ML-DFT-r2SCAN predicts that Pd<sub>4</sub>Tc<sub>4</sub>Fe<sub>2</sub>VNb [Pmmm] has a ΔE<sub>f</sub> of -0.1 eV atom⁻¹.

ML-DFT-PBEsol gives BeLiSi [P6<sub>3</sub>/mmc] a ΔE<sub>f</sub> of 0.0 eV atom⁻¹.